1. Ag₄Hf (space group I4/m, tetragonal): ML-r²SCAN L* (CIELAB colour) 80.2